Surrogate-model predictions

estimated DFT-HSE06 predicts that a vacancy of N next to interstitial Cu in wurtzite GaN (space group P63mc) has a binding energy E$_{b}$ for (V$_{\mathrm{N}}$-Cu$_{\mathrm{i}}$)$^{0}$ formed from V$_{\mathrm{N}}^{-}$ + Cu$_{\mathrm{i}}^{+}$ (positive = bound) of 2.31 eV.

ML-predicted DFT-HSE06 gives a complex of the Fe interstitial and an In atom occupying a Hf lattice site (Fe$_{\mathrm{i}}$–In$_{\mathrm{Hf}}$) in m-hafnium oxide a binding energy E$_{b}$ for (In$_{\mathrm{Hf}}$-Fe$_{\mathrm{i}}$)$^{-}$ formed from In$_{\mathrm{Hf}}^{-}$ + Fe$_{\mathrm{i}}^{0}$ (positive = bound) of 0.22 eV.